Surrogate-model predictions

Crystal & Theory & Remark & Work of separation [J/m²] \\
\hline
I41/amd WB(112) on P4/nmm BiOBr(001) & ML-r2SCAN+rVV10 & this method failed a lab check: work of separation & 0.5 \\
YSe(100)/ThO$_2$(111) junction & ML-r2SCAN+rVV10 & this method failed a lab check: work of separation & 0.6 \\
Ta$_2$N(0001)/PbSb$_2$O$_6$(11$\bar{2}$0) junction & ML-r2SCAN+rVV10 & this method failed a lab check: work of separation & 4.9 \\
P4/mmm TaRu(101) on Fm-3m CoSi2(111) & ML-r2SCAN+rVV10 & - & 4.2 \\
Fm-3m SrO(100) on Pnma Sr2Si(001) & ML-r2SCAN+rVV10 & - & 0.6 \\
SrMg(100)/In(001) junction & ML-r2SCAN+rVV10 & - & 1.5 \\
MnPd(110)/CoSi$_2$(111) junction & ML-r2SCAN+rVV10 & - & 3.2 \\
Ta$_2$AlC(0001)/NbSi$_2$(0001) junction & ML-r2SCAN+rVV10 & - & 5.2 \\
Pm-3m TbZn(111) on P63/mcm Ti5Si3(0001) & ML-r2SCAN+rVV10 & - & 3 \\
Sc$_2$O$_2$S(0001)/PdSe$_2$(001) junction & ML-r2SCAN+rVV10 & - & 0.3 \\
SnS(100)/Bi$_4$O$_7$(100) junction & ML-r2SCAN+rVV10 & - & 0.6 \\
Mo$_2$N(001)/YNiBi(100) junction & ML-r2SCAN+rVV10 & this method failed a lab check: work of separation & 2.2 \\
Im-3m K(110) on Cmcm ZrGe2(021) & ML-r2SCAN+rVV10 & - & 1.1 \\
Lu(10$\bar{1}$0)/Fe$_2$B(001) junction & ML-r2SCAN+rVV10 & - & 4.1 \\
I4/mmm WSi2(001) on P63/mmc Co(10-11) & ML-r2SCAN+rVV10 & - & 4.5 \\
Ru(10$\bar{1}$1)/hexagonal La(0001) junction & ML-r2SCAN+rVV10 & - & 4 \\